Estimates, from a fitted model

Columns: ML-estimated in-plane lattice constant [nm]; ML-estimated thermal conductivity [W/mK]; ML-estimated ΔH_f [eV/atom]; ML-estimated atomic volume [Å³]; ML-estimated shear modulus [GPa]
P0.39Ta0.61BO4 (I41/amd) | 0.707 11 -2.84 9.98 107
Cs2CuCl2.4Br1.6 (I4/mmm) | 0.5896 0.73 -1.62 33.4 5.9
PdFe2Zn (Fm-3m) | 0.5628 30 -0.18 13.44 46.3
Y2NdClO4 (P4/mmm) | 0.4020 3.2 -3.68 16.52 44.4
RhDyCu3O6 (R-3c) | 0.818 2.5 -1.55 11.47 50.1
Au3In7Dy (R-3c) | 0.913 20 -0.36 22.2 29.3
NaRb2NdCl6 (R-3m) | 0.977 0.8 -2.43 30.9 9.8
OMn4La8 (I4/mmm) | 0.976 1.1 -0.45 28.0 16.7
IrAl3O (R-3c) | 0.4632 16 -1.43 13.18 81
Ta3.92Nb1.08Si3 (I4/mcm) | 0.682 20 -0.61 15.68 127
Cd0.86Mn0.14GeAs2 (I-42d) | 0.674 3.0 -0.12 24.3 27.9
GaCoLa2S6 (R-3) | 0.908 1.3 -1.62 21.0 31.3
PdInCa (P213) | 0.753 37 -0.69 22.6 25.1
Zn31Mn9 (P4/m) | 0.6002 25 -0.08 14.42 49.2
Nb4CrO8 (P63/mmc) | 0.701 2.7 -2.62 11.58 88
Sr0.94Mn0.38Te1.62O6 (P312) | 0.682 2.3 -1.83 13.75 42.4
Ce40Ta0.3Co38Cu21.7 (P6/mmm) | 0.685 5.1 -0.23 18.29 24.6
ZrAs2H2O6 (P-3m1) | 0.5783 2.8 -1.87 13.31 19.4
CrAs0.85Sb0.15Rh (P-62m) | 0.667 2.9 -0.39 14.99 61
RhAlHf (P-62m) | 0.690 11 -0.90 16.78 42.9
Mn3Al0.0455In0.8645C (Pm-3m) | 0.3969 5.8 -0.11 12.68 69
Ti4.144Ce0.8Ga2.824Mn0.232 (P63/mcm) | 0.805 3.6 -0.47 17.93 55
KP8 (I4/mmm) | 0.942 3.5 -0.18 23.1 13.7
Ca0.4La2.6Te4 (I-43d) | 1.116 0.77 -1.81 32.2 25.9
Fe2SGeO4 (I-42m) | 0.645 4.4 -1.50 13.80 35.8
Nb2As0.59S0.41C (P63/mmc) | 0.3309 23 -0.83 13.94 115
GaSi (Pm-3m) | 0.4271 41 0.12 17.77 29.9
DySiSb (F-43m) | 0.5166 13 -0.77 23.2 47.4
Mg3Sb4O6F6 (I-43m) | 0.866 2.1 -2.52 14.18 32.9
Gd0.3Er0.7VO4 (I41/amd) | 0.719 6.6 -3.17 13.40 50
Ag0.84Au0.16CrSe2 (R3m) | 0.4309 0.47 -0.52 20.7 22.5
K3Sb3Lu1.3Ho0.7O12 (P31m) | 0.942 2.0 -2.39 14.93 46.2